Machine-learning estimates, not calculations

crystal & symmetry & system & method & remark & result \\
\hline
c-boron arsenide & - & pair made of an interstitial vanadium atom and a manganese substitutional on boron & estimated HSE06 & - & E$_{bind}$ (positive means attraction) for (Mn$_{\mathrm{B}}$–vanadium$_{\mathrm{i}}$)$^{0}$ formed from Mn$_{\mathrm{B}}^{0}$ + vanadium$_{\mathrm{i}}^{0}$ 0.66 eV \\
GeO2 & P3121 & Mo migration by the interstitial mechanism, α-quartz, charge 0 & surrogate HSE06 & - & activation energy for migration 1.31 eV \\
diamond & - & complex of substitutional chlorine on the carbon sublattice and silicon substituting for carbon & estimated HSE06 & - & binding energy of the +1 complex 0.36 eV \\
rutile SnO2 & - & Cl_O-P_Sn complex & surrogate HSE06 & - & binding energy, neutral complex from neutral partners 0.02 eV \\
wurtzite ZnO & - & 1NN complex of a single P atom replacing O with a single Al atom replacing Zn & ML-predicted HSE06 & - & complex binding energy, Al_Zn(+1) + P_O(+1) → Al_Zn–P_O(+2) -0.7 eV \\
β-Si3N4 & - & Mn at an interstitial site directly beside S substituting for N & surrogate HSE06 & shallow levels aren't counted & +1/0 charge-state transition energy above the VBM 3.65 eV \\
zircon-type ZrSiO4 & - & Ba on Si's site next to Te on O's site & ML-predicted HSE06 & shallow levels aren't counted & 0/-2 transition level relative to the CBM (downward) 3.06 eV \\
garnet Y3Al5O12 & - & C substituting O and migrating via a O vacancy in charge state 0 & estimated r2SCAN & - & hopping barrier for long-range diffusion 1.84 eV \\
Ge & - & Ru on interstitial sites in the +1 charge state, diamond-cubic & ML-predicted HSE06 & - & migration barrier 0.63 eV \\
HfO2 & - & vacancy-assisted N on O sites (with V_O), q = +1, polar orthorhombic & ML-predicted r2SCAN & - & long-range migration barrier 1.27 eV \\
bulk 2H-MoS2 & - & one Zr atom in place of a host Mo atom directly beside Si on the Mo sublattice & ML-estimated HSE06 & - & energy released by the reaction Si_Mo(0) + Zr_Mo(-2) + h⁺ → Si_Mo–Zr_Mo(-1) 0.47 eV \\
HfSiO4 & I41/amd & Te interstitial carrying total charge -2, zircon-type & ML-estimated HSE06 & - & hopping barrier for long-range diffusion 0.65 eV \\
SiGe & F-43m & interstitial Co diffusion, ordered zinc-blende, charge 0 & estimated HSE06 & - & migration barrier 0.41 eV \\
monoclinic ZrO2 & - & barium on the zirconium site paired with indium substituting for zirconium & ML-estimated HSE06 & - & reaction energy gain for Ba_Zr(0) + In_Zr(-1) → Ba_Zr–In_Zr(-1) 0.82 eV \\
β-Ga2O3 & - & nearest-neighbour pair of Ta on the Ga sublattice and Mo occupying one Ga site & ML-estimated HSE06 & - & complex binding energy, Mo_Ga(0) + Ta_Ga(+1) → Mo_Ga–Ta_Ga(+1) 0.25 eV \\
α-quartz SiO2 & - & Ge substituting for Si and Li substituting for Si on neighbouring sites & estimated HSE06 & - & association energy for Ge_Si(0) + Li_Si(-3) → Ge_Si–Li_Si(-3) 0.19 eV \\